crystal  theory  remark  electron barrier [eV]
1L PbI₂/Pt₃Sn(111)  ML-r2SCAN+rVV10 with HSE06 band edges  this method failed a lab check  0.56
1L BiOI/graphite  ML-r2SCAN+rVV10 with HSE06 band edges  this method failed a lab check  -0.15
monolayer WSSe (Se side down) on Rh(100)  ML-r2SCAN+rVV10 with HSE06 band edges  this method failed a lab check  1.11
monolayer GeSe on Bi(0001)  ML-r2SCAN+rVV10 with HSE06 band edges  this method failed a lab check  0.96
1L MoS₂/TiS₂  ML-r2SCAN+rVV10 with HSE06 band edges  this method failed a lab check  1.61
1L TiS₃/Al(100)  ML-r2SCAN+rVV10 with HSE06 band edges  this method failed a lab check  0.10
monolayer WSSe (S side down) on ZrC(100)  ML-r2SCAN+rVV10 with HSE06 band edges  this method failed a lab check  0.20
1L GeS/AuIn₂(111)  ML-r2SCAN+rVV10 with HSE06 band edges  this method failed a lab check  0.87
monolayer PtTe2 on Mo(110)  ML-r2SCAN+rVV10 with HSE06 band edges  this method failed a lab check  1.01
1L WSSe (Se side down)/TiTe₂  ML-r2SCAN+rVV10 with HSE06 band edges  this method failed a lab check  1.63
1L PbI₂/RuO₂(110)  ML-r2SCAN+rVV10 with HSE06 band edges  this method failed a lab check  1.17
1L phosphorene/Nb(110)  ML-r2SCAN+rVV10 with HSE06 band edges  this method failed a lab check  0.60
1L GeS/TiSe₂  ML-r2SCAN+rVV10 with HSE06 band edges  this method failed a lab check  2.06
1L h-BN/CoSi₂(111)  ML-r2SCAN+rVV10 with HSE06 band edges  this method failed a lab check  3.82
1L HfS₂/Td-WTe₂  ML-r2SCAN+rVV10 with HSE06 band edges  this method failed a lab check  0.24
1L ZrS₂/RuAl(110)  ML-r2SCAN+rVV10 with HSE06 band edges  this method failed a lab check  0.57
1L SnSe₂/TaN(100)  ML-r2SCAN+rVV10 with HSE06 band edges  this method failed a lab check  0.06
1L ZrSe₂/Ag(100)  ML-r2SCAN+rVV10 with HSE06 band edges  this method failed a lab check  0.23
1L MoSe₂/Ag(111)  ML-r2SCAN+rVV10 with HSE06 band edges  this method failed a lab check  0.46
1L MoSi₂N₄/Os(0001)  ML-r2SCAN+rVV10 with HSE06 band edges  this method failed a lab check  0.99
monolayer α-In2Se3 (octahedral In down) on TaN(100)  ML-r2SCAN+rVV10 with HSE06 band edges  this method failed a lab check  -0.29
1L Bi₂Se₃/CoSi₂(111)  ML-r2SCAN+rVV10 with HSE06 band edges  this method failed a lab check  -0.55
monolayer WSSe (S side down) on Rh(100)  ML-r2SCAN+rVV10 with HSE06 band edges  this method failed a lab check  0.80
1L MoSe₂/Pb(111)  ML-r2SCAN+rVV10 with HSE06 band edges  this method failed a lab check  0.48
1L phosphorene/RhTe₂  ML-r2SCAN+rVV10 with HSE06 band edges  this method failed a lab check  1.08
1L h-BN/NbSe₂  ML-r2SCAN+rVV10 with HSE06 band edges  this method failed a lab check  3.99
monolayer MoSi2N4 on RuAl(110)  ML-r2SCAN+rVV10 with HSE06 band edges  this method failed a lab check  0.62
1L WSSe (S side down)/In(101)  ML-r2SCAN+rVV10 with HSE06 band edges  this method failed a lab check  0.25
1L GaSe/Bi(011̄2)  ML-r2SCAN+rVV10 with HSE06 band edges  this method failed a lab check  0.80
1L MoTe₂/Sb(0001)  ML-r2SCAN+rVV10 with HSE06 band edges  this method failed a lab check  0.35
1L PbI₂/Ag(100)  ML-r2SCAN+rVV10 with HSE06 band edges  this method failed a lab check  -0.25
monolayer WSe2 on TiN(110)  ML-r2SCAN+rVV10 with HSE06 band edges  this method failed a lab check  0.41